Rough figures, taken from calculations and perturbed at random.

For a system consisting of the SnS2/WS2 vdW heterojunction (remark: this method failed a lab check: barrier for holes), the approximate r2SCAN+rVV10 with HSE06 band edges hole barrier from the lower sheet into the upper is 1.5 eV.
The approximate HSE06 + spin-orbit coupling result for the shift of the electron barrier of Al for Si in plane 3 (site 1, with 2 Ge and 2 Si as neighbours) at a contact of amorphous Ti0.62(Si,Ge)0.38 on Si0.5Ge0.5, sample 1 is 0.47 eV.
For reference, the approximate DFT-r2SCAN free energy of segregation to grain boundaries for Ni in Mo at 550 K is about -1.36 eV.
Method: approximate HSE06 + spin-orbit coupling; property: electron barrier from the first layer into the second; structure: an In0.6875Ga0.3125As/In0.8125Ga0.1875P heterostructure, pseudomorphic on InP(110); value: about 0.28 eV.
Density functional theory with approximate r2SCAN with HSE06 band edges puts the hole barrier for AlGaN2 (0001) contacted by NbGe2 (remark: this method failed its lab check) at 2.07 eV.
We report the approximate DFT-r2SCAN transition level above valence band (+3/+1) for the V_O–N_O center in monoclinic HfO2 as 0.08 eV.
For La in Ag at 500 K, the free energy of segregation to grain boundaries at the approximate DFT-r2SCAN level of theory is -1.0 eV.
The approximate r2SCAN+rVV10 with HSE06 band edges value of the hole barrier from the lower sheet into the upper for the CdI2/Bi2Te2S vdW heterojunction (remark: this method failed a lab check: barrier for holes) is 0.56 eV.
As for the H_i–N_O center in m-ZrO2, the metastable transition level below conduction band (+3/+2) with approximate DFT-HSE06 comes out at 4.10 eV.
What does approximate r2SCAN+rVV10 give for the unrelaxed work of separation of the SnO monolayer/Pt (111) interface? 2.13 J/m².
For substitutional Zn on Ge or Si sites at the Ge/Si0.25Ge0.75(001) interface (1.59×10¹⁴ per cm²) (remark: the alloy is an ordered stand-in), we find the approximate DFT-r2SCAN energy relative to the main interface site (in place of Si, in the third atomic layer of Si0.25Ge0.75) to be about 0.2 eV.
For the Ti_Hf–Lu_Hf center in baddeleyite-type HfO2, approximate DFT-r2SCAN gives the binding energy (positive if they attract) (Lu_Hf(-1) + Ti_Hf(-2) → Lu_Hf–Ti_Hf(-3)) as about -0.01 eV.
